Estimated by a model fitted to DFT

[ML-r2SCAN+rVV10] I4_1md NbP(101) on top of P-3m1 ZrTe2(0001): interface separation energy = 0.6 J/m2
[ML-r2SCAN+rVV10] R-3c NdAlO3(11-20) on P21/m ZrSe3(001): interface separation energy = 0.5 J/m2
[ML-r2SCAN+rVV10] P2_1/m NbSe3(001) on top of F-43m InP(110) (remark: this method failed a lab check: work of separation): interface separation energy = 0.5 J/m2
[ML-r2SCAN+rVV10] Fm-3m Rh2P(111) on top of Fddd Ag2SeO4(001) (remark: this method failed a lab check: work of separation): interface separation energy = 1.3 J/m2